crystal; symmetry; case; theory; result
Hg2Cd2TeSe3; C2; temperature: 300; ML-r2SCAN+rVV10; lattice contribution to the thermal conductivity at 300 K (directional average, single isotope per element, r2SCAN + BTE) 0.51 W/m·K
Zn₂Mg₂SeS₃; C2; -; ML-r2SCAN+rVV10; lattice contribution to the thermal conductivity at 300 K (directional average, single isotope per element, r2SCAN + BTE) 12.7 W/m·K
Hg₃In₄Se₈S; C2; T = 300 K; ML-r2SCAN+rVV10; monoisotopic lattice thermal conductivity 0.63 W/m·K
Bi2Sb2S3Se3; R3m; -; ML-r2SCAN+rVV10; lattice contribution to the thermal conductivity at 300 K (directional average, single isotope per element, r2SCAN + BTE) 1.58 W/m·K
NdKTe₄; P4/nbm; temperature: 300; ML-r2SCAN meta-GGA; lattice contribution to the thermal conductivity at 300 K (directional average, single isotope per element, r2SCAN + BTE) 1.23 W/m·K
Mg3CdSe4; Pmn21; at 300 K; ML-r2SCAN meta-GGA; monoisotopic lattice thermal conductivity 7.1 W/m·K
AgScBaTe₃; Cmcm; -; ML-r2SCAN+rVV10; lattice contribution to the thermal conductivity at 300 K (directional average, single isotope per element, r2SCAN + BTE) 1.34 W/m·K
ZrPuAcSr₂O₉; P1̄; -; ML-r2SCAN meta-GGA; lattice contribution to the thermal conductivity at 300 K (directional average, single isotope per element, r2SCAN + BTE) 2.44 W/m·K